Learned estimates of DFT results for real and hypothetical materials:

ML-r2SCAN gives As2W3 (R-3c, rhombohedral) a bulk resistivity at room temperature of 64 μΩ-cm.
ML-r2SCAN+rVV10 with HSE06 band edges gives the Ni(111)–ML Bi2Te3 interface (remark: this method failed a lab check) a Schottky barrier Φn of -0.73 eV.
ML-r2SCAN+D4 predicts that CeNaPS4SbSe (P-1, triclinic) has a formation energy of -1.08 eV atom⁻¹.
ML-r2SCAN predicts that Al7Ti (3 3 1) (Fm-3m, cubic) has a specific surface energy of 1.11 J/m^2.
ML-r2SCAN+rVV10 predicts that amorphous As48In13Sb31Te8 (remark: a learned potential made the glass) has a mass density ρm of 5.82 g/cm3.
ML-r2SCAN with HSE06's shift gives amorphous Al37Te43Se20 (remark: a learned potential made the glass; this method failed a lab check) an estimated optical gap E_opt from Tauc extrapolation of 1.67 eV.
ML-r2SCAN predicts that O4SbTl (P-421m, tetragonal) has an elastic shear modulus of 64 GPa.
ML-r2SCAN gives CrMn4Ti3 (P4/mmm, tetragonal) a formation energy of -0.09 eV atom⁻¹.